Estimated by a model fitted to DFT

According to surrogate r2SCAN+rVV10, fcc Co (110)/AgGaSe₂ (101) (remark: this method failed a lab check: work of separation) has a work of separation of 2.22 J/m².
At the surrogate r2SCAN+rVV10 level, V₃B₂ (201)/ScPd₃ (110) shows a work of separation of 4.1 J/m².
According to surrogate r2SCAN+rVV10, Co₂MnGa (111)/TlBiTe₂ (0001) (remark: this method failed a lab check: work of separation) has a work of separation of 1.31 J/m².
At the surrogate r2SCAN+rVV10 level, bcc W (111)/Fe (110) shows a work of separation of 4.76 J/m².
At the surrogate r2SCAN+rVV10 level, Cu₂SnTe₃ (010)/hexagonal Si₃N₄ (11-20) (remark: this method failed a lab check: work of separation) shows a work of separation of 1.08 J/m².
At the surrogate r2SCAN+rVV10 level, TiTe₂ (0001)/NiTiO₃ (0001) (remark: this method failed a lab check: work of separation) shows a work of separation of 0.69 J/m².
According to surrogate r2SCAN+rVV10, Pb (111)/HfB₁₂ (111) has a work of separation of 1.85 J/m².
At the surrogate r2SCAN+rVV10 level, Sn (100)/LaGa₂ (10-11) shows a work of separation of 1.57 J/m².
At the surrogate r2SCAN+rVV10 level, ScRh₃ (100)/NbP (001) shows a work of separation of 5.03 J/m².
According to surrogate r2SCAN+rVV10, P63/mmc Ti2GaN(0001) on Pm-3m ScPt3(100) has a work of separation of 5.69 J/m².
According to surrogate r2SCAN+rVV10, GaF₃ (01-12)/Si₂N₂O (110) has a work of separation of 1.9 J/m².
At the surrogate r2SCAN+rVV10 level, Hf (0001)/CsCl (110) (remark: this method failed a lab check: work of separation) shows a work of separation of 0.66 J/m².
At the surrogate r2SCAN+rVV10 level, V (110) deposited on TiAl-terminated Ti₃AlC (001) (antiperovskite type) (remark: this method has passed no lab check, and failed one on pairs that react) shows a work of separation of 3.87 J/m².
According to surrogate r2SCAN+rVV10, MgF₂ (100)/Mg₂SiO₄ (100) has a work of separation of 1.54 J/m².
At the surrogate r2SCAN+rVV10 level, CuZn (110) deposited on YAlO₃ (001) (orthorhombic perovskite type) (remark: this method failed a lab check: a work of adhesion's change between two substrates) shows a work of separation of 1.22 J/m².
At the surrogate r2SCAN+rVV10 level, ZrTe₃ (001)/HoS (100) shows a work of separation of 1.01 J/m².